Estimates for ideal, clean interfaces

Formula & Method & Remark & Work of separation [J/m²] \\
\hline
P21/m ZrTe3(001) on Fd-3m Ge(100) & estimated r2SCAN+rVV10 & this method failed a lab check: work of separation & 0.7 \\
C2/m Nb2Se(100) on Fm-3m RbCl(100) & estimated r2SCAN+rVV10 & this method failed a lab check: work of separation & 0.39 \\
P63/mcm Zr5Si3(0001) on P-3m1 Nd2O2Se(0001) & estimated r2SCAN+rVV10 & this method failed a lab check: work of separation & 1.79 \\
Rb2O (111)/GaS (0001) junction & estimated r2SCAN+rVV10 & - & 0.33 \\
P63/mmc Pt2B(10-10) on Cmcm KCuO2(010) & estimated r2SCAN+rVV10 & this method failed a lab check: work of separation & 0.43 \\
YAg (111)/MgPd (111) junction & estimated r2SCAN+rVV10 & - & 2.87 \\
R-3m Pt3Te4(0001) on F-43m BeTe(100) & estimated r2SCAN+rVV10 & this method failed a lab check: work of separation & 0.44 \\
Na (110)/PdTe (10-11) junction & estimated r2SCAN+rVV10 & - & 1.31 \\
cubic CdS (110)/CdSiAs2 (101) junction & estimated r2SCAN+rVV10 & - & 0.61 \\
Li (110) on a ZrSi2 (001) substrate & estimated r2SCAN+rVV10 & this method has passed no lab check, and failed one on pairs that react & 1.9 \\
P6/mmm TiB2(10-12) on P42/mnm SnO2(100) & estimated r2SCAN+rVV10 & this method failed a lab check: work of separation & 3.09 \\
cubic CdS (110)/B6P (10-11) junction & estimated r2SCAN+rVV10 & - & 1.78 \\